Learned estimates of DFT results for possibly hypothetical materials (not calculations)

crystal & functional & remark & work of separation [J/m²] \\
\hline
RuAl2 (001) on WSe2 (0001) & ML-r2SCAN+rVV10 & this method failed a lab check & 0.66 \\
BaMoO3 (100) on cubic Li3TaO4 (100) & ML-r2SCAN+rVV10 & this method failed a lab check & 2.16 \\
Pm-3m LaMg(100) on P42/mnm ZnSb2O6(101) & ML-r2SCAN+rVV10 & this method failed a lab check & 5.10 \\
Na (100) on TaO2 (100) & ML-r2SCAN+rVV10 & this method failed a lab check & 0.88 \\
P21/m HfSe3(10-1) on I4/mmm La2O2Te(103) & ML-r2SCAN+rVV10 & this method failed a lab check & 0.69 \\
BaSiO3 (001) on rhombohedral InSe (0001) & ML-r2SCAN+rVV10 & this method failed a lab check & 0.28 \\
CrN (100) on LaSF (001) & ML-r2SCAN+rVV10 & this method failed a lab check & 0.91 \\
MoB2 (01-12) on Hf3Pt (100) (Pm-3n), coincidence cell 2 & ML-r2SCAN+rVV10 & this method failed a lab check & 4.72 \\
IrO2 (110) on HfSiS (001) & ML-r2SCAN+rVV10 & this method failed a lab check & 1.13 \\
Ca4As2O (001) on BeTe (110) & ML-r2SCAN+rVV10 & this method failed a lab check & 0.41 \\
BiO2 (100) on PtCoO2 (01-12) & ML-r2SCAN+rVV10 & this method failed a lab check & 0.74 \\
ScSb (100) on SrMg2As2 (0001) & ML-r2SCAN+rVV10 & this method failed a lab check & 0.79 \\